In place of calculations or measurements, all entries below give a machine-learned model's estimate of what the named method would yield. Some random noise has been added.

In ML-estimated HSE, the binding energy (energy released on pairing) for neutral defects associated with a palladium–vacancy defect pair (Pd_Si–V_Si) in zinc-blende Si0.5Ge0.5 (atomically ordered alloy) is about 2.2 eV.
We consider a pair made of a monovacancy and interstitial Co (V_Si–Co_i) in diamond cubic Si, for which the ML-estimated HSE E_b for neutral defects (positive = bound) is 3.6 eV.
The binding energy (positive if they attract) (between neutral defects) for a substitutional La atom paired with a substitutional La atom in diamond cubic Si (Fd-3m), according to ML-estimated HSE, is 1.9 eV.
Here the interstitial trapping energy (energy before capture minus energy after, neutral charge states throughout) for a cluster of four B substituted next to a vacancy in diamond cubic Si (#227) with the platinum interstitial attached is given by ML-estimated HSE as 3.5 eV.
Going by ML-estimated HSE, the total complex binding energy (summed formation energies of the neutral constituents minus that of the neutral cluster) for the C3PV complex in Si should be about 3.7 eV.
The short answer is that the ML-estimated HSE association energy for neutral defects (positive if bound) for a pair made of an Au substitutional and Na in an interstitial position in silicon is about 1.5 eV.
